Machine-learning estimates, not calculations

According to ML-HSE, interstitial Pd diffusion in YOF (yttrium oxyfluoride) (R-3m) (rhombohedral, q=0) has a migration barrier of 1.18 eV.
At the ML-estimated HSE level, a F–Sb defect pair (F_O–Sb_Ga) in InGaZnO4 (IGZO) (P2/m) (atomically ordered alloy) shows a pairing energy for EF at midgap (positive means attraction) of -1.11 eV.
At the ML-predicted HSE level, a Cu–Sc defect pair (Cu_Zn–Sc_Zn) in wurtzite zinc oxide shows a pairing energy for (Cu_Zn–Sc_Zn)^0 from Cu_Zn^0 + Sc_Zn^+ + e⁻ (positive means attraction) of 0.4 eV.
According to ML-HSE, a Hf–P defect pair (Hf_In–P_In) in cubic indium(III) oxide has a pairing energy for neutral defects (positive means attraction) of 0.37 eV.